ML-r2SCAN predicts that a dilute W solute in body-centered tetragonal In has a heat of solution with respect to the pure elemental solute of 3.10 eV.